Surrogate-model predictions

estimated r2SCAN+rVV10 gives Pm-3m NiAl(110) on I-42m V3S(110) an ideal work of separation (W_sep) of 2.83 J m⁻². estimated r2SCAN+rVV10 predicts that a hexagonal Be(10-11)/orthorhombic ScGe(010) stack has an ideal work of separation (W_sep) of 2.32 J m⁻². estimated r2SCAN+rVV10 predicts that a ZrSi2-type HfGe2(021)/tetragonal Si3Ge(210) [diamond structure (310)] stack (remark: this method failed a lab check: work of separation) has an ideal work of separation (W_sep) of 1.81 J m⁻². estimated r2SCAN+rVV10 gives an orthorhombic Pd3Te2(010)/cubic AuZn(110) stack an ideal work of separation (W_sep) of 1.87 J m⁻². estimated r2SCAN+rVV10 predicts that P4/mbm Ta3B2(110) on I41/a SrAu2O4(110) (remark: this method failed a lab check: work of separation) has an ideal work of separation (W_sep) of 5.75 J m⁻². estimated r2SCAN+rVV10 predicts that a tetragonal Mo3B2(100)/cubic GaAs(110) stack (remark: this method failed a lab check: work of separation) has an ideal work of separation (W_sep) of 2.37 J m⁻². estimated r2SCAN+rVV10 predicts that a cubic CdTe(110)/rhombohedral RbLaS2(10-14) stack has an ideal work of separation (W_sep) of 0.43 J m⁻². estimated r2SCAN+rVV10 predicts that YB-terminated YB2(11−21) with a K(110) overlayer (remark: this method has passed no lab check, and failed one on pairs that react) has a separation work of 0.87 J m⁻². estimated r2SCAN+rVV10 predicts that P63/mmc TaS2(0001) on Pmmn Ag3Sn(001) has an ideal work of separation (W_sep) of 0.94 J m⁻². estimated r2SCAN+rVV10 predicts that a β′-NbRu(101)/tetragonal Nb3Si2(110) stack has an ideal work of separation (W_sep) of 4.52 J m⁻². estimated r2SCAN+rVV10 gives a trigonal Ta2C(0001)/C15 NdPt2(100) stack an ideal work of separation (W_sep) of 4.26 J m⁻². estimated r2SCAN+rVV10 predicts that AgMg(110) on Ti2N(111) (anti-rutile structure) (remark: this method has passed no lab check, and failed one on pairs that react) has a separation work of 2.14 J m⁻².